A fitted model's guesses for known or invented materials.

Calculations on the BiGaO3/KTa0.75Nb0.25O3 heterojunction (substrate: K0.5Na0.5TaO3(001)) with an ML model of a dielectric-dependent hybrid + spin-orbit coupling (remark: this method failed a lab check) yield an electron barrier from the first layer into the second of -0.46 eV.
With an ML model of a dielectric-dependent hybrid + spin-orbit coupling, we obtain for β-Al0.5Ga1.5O3/β-Al0.5In0.25Ga1.25O3 on β-Al0.25Ga1.75O3(010) (remark: this method failed a lab check) an electron barrier from the first layer into the second of -0.28 eV.
Calculations on the β-(Al0.75In0.25)2O3/β-AlGaO3 heterojunction (substrate: β-Al0.25Ga1.75O3(001)) with an ML model of a dielectric-dependent hybrid + spin-orbit coupling (remark: this method failed a lab check) yield an electron barrier from the first layer into the second of 0.12 eV.
With an ML model of a dielectric-dependent hybrid + spin-orbit coupling, we obtain for the β-Cr2O3/β-AlIn0.25Ga0.75O3 heterojunction (substrate: β-In0.25Ga1.75O3(001)) (remark: this method failed a lab check) an electron barrier from the first layer into the second of 0.05 eV.
With an ML model of a dielectric-dependent hybrid + spin-orbit coupling, we obtain for K0.5Na0.5Ta0.5Nb0.5O3/La0.5Bi0.5ScO3 on KNbO3(001) (remark: this method failed a lab check) an electron barrier from the first layer into the second of 1.27 eV.
With an ML model of a dielectric-dependent hybrid + spin-orbit coupling, we obtain for the β-Ga2O3/β-(Al0.625Ga0.375)2O3 heterojunction (substrate: β-Al0.5Ga1.5O3(−201)) (remark: this method failed a lab check) an electron barrier from the first layer into the second of 1.06 eV.
Calculations on the β-Al0.75In0.5Ga0.75O3/β-(Al0.375Ga0.625)2O3 heterojunction (substrate: β-Al0.5In0.5GaO3(010)) with an ML model of a dielectric-dependent hybrid + spin-orbit coupling (remark: this method failed a lab check) yield an electron barrier from the first layer into the second of 0.63 eV.
Calculations on BaSnO3/YLuO3 on KTa0.5Nb0.5O3(001) with an ML model of a dielectric-dependent hybrid + spin-orbit coupling (remark: this method failed a lab check) yield an electron barrier from the first layer into the second of 3.87 eV.
Calculations on La0.5Bi0.5GaO3/AgTaO3 on BaTi0.25Ge0.75O3(001) with an ML model of a dielectric-dependent hybrid + spin-orbit coupling (remark: this method failed a lab check) yield an electron barrier from the first layer into the second of -0.84 eV.
With an ML model of a dielectric-dependent hybrid + spin-orbit coupling, we obtain for the PbZrO3/SrHfO3 heterojunction (substrate: PbSnO3(001)) (remark: this method failed a lab check) an electron barrier from the first layer into the second of 1.70 eV.
With an ML model of a dielectric-dependent hybrid + spin-orbit coupling, we obtain for the β-(Al0.125Ga0.875)2O3/β-Ga2O3 heterojunction (substrate: β-In0.25Ga1.75O3(010)) (remark: this method failed a lab check) an electron barrier from the first layer into the second of -0.22 eV.
Calculations on the Ba0.5Pb0.5TiO3/K0.5Ag0.5Nb0.75Sb0.25O3 heterojunction (substrate: GdScO3(001)) with an ML model of a dielectric-dependent hybrid + spin-orbit coupling (remark: this method failed a lab check) yield an electron barrier from the first layer into the second of -0.36 eV.
With an ML model of a dielectric-dependent hybrid + spin-orbit coupling, we obtain for AgNbO3/KTa0.5Nb0.5O3 on KTaO3(001) (remark: this method failed a lab check) an electron barrier from the first layer into the second of 0.27 eV.
Calculations on the AgTaO3/GaAlO3 heterojunction (substrate: SrTiO3(001)) with an ML model of a dielectric-dependent hybrid + spin-orbit coupling (remark: this method failed a lab check) yield an electron barrier from the first layer into the second of 1.56 eV.
With an ML model of a dielectric-dependent hybrid + spin-orbit coupling, we obtain for β-Al0.5Ga1.5O3/β-AlIn0.5Ga0.5O3 on β-Al0.75In0.25GaO3(−201) (remark: this method failed a lab check) an electron barrier from the first layer into the second of -0.01 eV.
With an ML model of a dielectric-dependent hybrid + spin-orbit coupling, we obtain for the PbTi0.25Ge0.75O3/CaSnO3 heterojunction (substrate: NaSbO3(001)) (remark: this method failed a lab check) an electron barrier from the first layer into the second of 0.92 eV.